Surrogate-model predictions

ML-HSE06 predicts that the nearest-neighbour configuration of the V_Si defect and a single P atom replacing C in 3C-SiC (space group F-43m) has a binding energy (positive if they attract) (between neutral defects) of 3.33 eV.
ML-predicted HSE06 predicts that the Sb_Ti-Cl_i pair in rutile (TiO2) has an association energy for Sb_Ti(+1) + Cl_i(0) → Sb_Ti–Cl_i(+1) of -0.05 eV.
ML-estimated DFT-HSE06 gives substitutional N on the O site paired with the vanadium interstitial in polar orthorhombic hafnium dioxide (space group Pca2_1, orthorhombic) a binding energy for N_{O}^••• + vanadium_{i}^••• → (N_{O}-vanadium_{i})^•••••• (positive if bound) of -0.91 eV.
ML-HSE06 gives the nearest-neighbour pair of the N_O substitutional defect and a single Cl atom replacing O in rhombohedral LaAlO3 a binding energy at E_F = the conduction band's bottom of 0.28 eV.
ML-estimated HSE06 gives a complex of a B_Al substitution and S replacing an O atom in sapphire (Al2O3) a pair binding energy (B_Al(-2) + S_O(0) → B_Al–S_O(-2)) of 1.46 eV.
ML-estimated HSE06 predicts that Cd substituting for Ge next to Se at an O site in rutile GeO2 (space group P42/mnm) has a pair binding energy for a Fermi level at the conduction band's bottom of 0.19 eV.
ML-predicted HSE06 predicts that S in place of one O atom next to a Zr atom occupying an Y site in bixbyite Y2O3 has a defect-pair binding energy for S_O(0) + Zr_Y(+1) → S_O–Zr_Y(+1) of 0.34 eV.
ML-estimated HSE06 predicts that the Sn_Ga-Ti_Ga pair in wurtzite GaN (space group P63mc) has a pair binding energy (Sn_Ga(+1) + Ti_Ga(+1) → Sn_Ga–Ti_Ga(+2)) of -0.42 eV.
ML-estimated HSE06 predicts that substitutional N on the O site and Sn on the Zn sublattice side by side in wurtzite ZnO has a fixed-charge binding energy for N_O(-1) + Sn_Zn(+2) → N_O–Sn_Zn(+1) of 1.81 eV.
ML-predicted HSE06 gives Mg on the Ga sublattice in the first coordination shell of Mg substituting for Ga in zinc-blende GaAs a binding energy of the complex formed via Mg_Ga(-1) + Mg_Ga(-1) + h⁺ → Mg_Ga–Mg_Ga(-1) of -0.05 eV.
ML-estimated HSE06 predicts that Ge replacing a Ga atom next to a Cr atom at an interstitial site in β-Ga2O3 has a neutral complex dissociation energy of 0.11 eV.
surrogate HSE06 gives phosphorus substituting for hafnium beside barium on the zirconium site in Hf0.5Zr0.5O2 in hafnia's polar orthorhombic form, with Hf and Zr in alternate (001) planes a reaction energy gain for Ba_Zr(-2) + P_Hf(0) → Ba_Zr–P_Hf(-2) of 0.82 eV.